Task: estimate the ML-r2SCAN meta-GGA result for Si(111) covered by Pd2Ge.
Answer: specific interfacial energy 0.30 J/m2

Task: estimate the ML-r2SCAN meta-GGA result for ZnO(0001) covered by Pd2Ge.
Answer: specific interfacial energy 1.43 J/m2

Q: What does ML-r2SCAN meta-GGA give for WB2 on 3C-SiC(001)?
A: The specific interfacial energy is 2.07 J/m2.

Q: What does ML-r2SCAN meta-GGA give for ZnO(000-1) covered by Li?
A: The specific interfacial energy is -6.68 J/m2.

Q: What does ML-r2SCAN meta-GGA give for Ge(111) covered by La2Sb?
A: The specific interfacial energy is -0.75 J/m2.

Task: estimate the ML-r2SCAN meta-GGA result for BP(110) covered by GdSi2.
Answer: specific interfacial energy 0.72 J/m2

Q: What does ML-r2SCAN meta-GGA give for ZnO(10-10) covered by ZrSi2?
A: The specific interfacial energy is -1.49 J/m2.

Q: What does ML-r2SCAN meta-GGA give for InP(110) covered by HfN?
A: The specific interfacial energy is 1.29 J/m2.

Task: estimate the ML-r2SCAN meta-GGA result for Si(110) covered by Ta2Ni.
Answer: specific interfacial energy 0.21 J/m2

Q: What does ML-r2SCAN meta-GGA give for InGaP2(110) covered by Re?
A: The specific interfacial energy is 1.17 J/m2.

Q: What does ML-r2SCAN meta-GGA give for Cd2SeTe(110) covered by Sc3Si5?
A: The specific interfacial energy is -0.04 J/m2.

Task: estimate the ML-r2SCAN meta-GGA result for AuIn2 on β-Ga2O3(001).
Answer: specific interfacial energy 1.27 J/m2

Task: estimate the ML-r2SCAN meta-GGA result for c-BN(110) covered by FeSn.
Answer: specific interfacial energy 3.97 J/m2

Task: estimate the ML-r2SCAN meta-GGA result for β-Ga2O3(100) covered by PtZn.
Answer: specific interfacial energy 1.41 J/m2

Task: estimate the ML-r2SCAN meta-GGA result for Si(001) covered by ScGa2.
Answer: specific interfacial energy 0.73 J/m2

Q: What does ML-r2SCAN meta-GGA give for Si(111) covered by Pt3Sn, with S segregation?
A: The specific interfacial energy is -0.97 J/m2.

Task: estimate the ML-r2SCAN meta-GGA result for ReSi on 4H-SiC(000-1).
Answer: specific interfacial energy 1.94 J/m2

Task: estimate the ML-r2SCAN meta-GGA result for GaN(000-1) covered by Zr3Ir.
Answer: specific interfacial energy -1.22 J/m2

Task: estimate the ML-r2SCAN meta-GGA result for c-BN(001) covered by RuGa.
Answer: specific interfacial energy 4.45 J/m2

Task: estimate the ML-r2SCAN meta-GGA result for Zr2Si on 3C-SiC(001).
Answer: specific interfacial energy 1.98 J/m2

Task: estimate the ML-r2SCAN meta-GGA result for CdS(000-1) covered by HfC.
Answer: specific interfacial energy -0.42 J/m2

Q: What does ML-r2SCAN meta-GGA give for 4H-SiC(000-1) covered by MoIr3?
A: The specific interfacial energy is 0.84 J/m2.

Task: estimate the ML-r2SCAN meta-GGA result for Os on ZnO(000-1).
Answer: specific interfacial energy 2.90 J/m2

Task: estimate the ML-r2SCAN meta-GGA result for In2AsP(001) covered by TaCr2.
Answer: specific interfacial energy 0.62 J/m2